Machine-learning estimates, not calculations

Compound & Method & Remark & Work of interfacial separation [J/m2] \\
\hline
tetragonal MoSi2 (001) on top of β-BeO2H2 (001) & estimated r²SCAN+rVV10 & this method failed a lab check: work of separation & 1.1 \\
trigonal Ni2In3 (10-10) on top of tetragonal AcOCl (001) & estimated r²SCAN+rVV10 & this method failed a lab check: work of separation & 0.4 \\